Neural-network predictions:

ML-r2SCAN+rVV10 run on interface between silver(001) and anti-CdI2-structured tantalum hemicarbide (01−11) (remark: this method failed a lab check) finished: interface separation energy = 2.50 J m⁻²
ML-r2SCAN+rVV10 run on interface between nickel(001) and fluorite-structured calcium fluoride (111) (remark: this method failed a lab check) finished: interface separation energy = 0.60 J m⁻²
ML-r2SCAN+rVV10 run on interface between scandium(0001) and alumina(11−20) (corundum type) (remark: this method failed a lab check) finished: interface separation energy = 2.51 J m⁻²
ML-r2SCAN+rVV10 run on interface between titanium nitride (001) and Ti-terminated 211 MAX-structured Ti2SC(0001) (remark: this method failed a lab check) finished: interface separation energy = 2.91 J m⁻²
ML-r2SCAN+rVV10 run on interface between magnesium(0001) and germanium dioxide (101) (rutile type) (remark: this method failed a lab check) finished: interface separation energy = 3.02 J m⁻²
ML-r2SCAN+rVV10 run on interface between gold(111) and Al-terminated 211 MAX-structured Ti2AlC(0001) (remark: this method failed a lab check) finished: interface separation energy = 2.97 J m⁻²
ML-r2SCAN+rVV10 run on interface between Cu3Au(111) and Ti-terminated 211 MAX-structured Ti2SC(0001) (remark: this method failed a lab check) finished: interface separation energy = 4.01 J m⁻²
ML-r2SCAN+rVV10 run on interface between gold(001) and delafossite-structured PdCoO2(01−11) (remark: this method failed a lab check) finished: interface separation energy = 1.64 J m⁻²
ML-r2SCAN+rVV10 run on interface between titanium nitride (001) and orthorhombic perovskite-structured calcium titanate (001) (remark: this method failed a lab check) finished: interface separation energy = 1.40 J m⁻²
ML-r2SCAN+rVV10 run on interface between lead(001) and ilmenite-structured magnesium titanate (10−14) (remark: this method failed a lab check) finished: interface separation energy = 0.40 J m⁻²
ML-r2SCAN+rVV10 run on interface between cobalt(0001) and rutile-structured ruthenium dioxide (101) (remark: this method failed a lab check) finished: interface separation energy = 2.82 J m⁻²
ML-r2SCAN+rVV10 run on interface between scandium trialuminide (111) and rock salt-structured zirconium carbide (001) (remark: this method failed a lab check) finished: interface separation energy = 2.13 J m⁻²
ML-r2SCAN+rVV10 run on Re(0001) on B-ended TiB2(0001) (aluminium diboride structure) (remark: this method failed a lab check) finished: interface separation energy = 5.60 J m⁻²
ML-r2SCAN+rVV10 run on interface between beryllium(0001) and trigonal boria-structured boron oxide (01−11) (remark: this method failed a lab check) finished: interface separation energy = 0.19 J m⁻²
ML-r2SCAN+rVV10 run on Co(0001) on SrF2(111) (fluorite structure) (remark: this method failed a lab check) finished: interface separation energy = 0.50 J m⁻²
ML-r2SCAN+rVV10 run on interface between tantalum(110) and Mo-terminated CuAl2-structured dimolybdenum boride (001) (remark: this method failed a lab check) finished: interface separation energy = 5.45 J m⁻²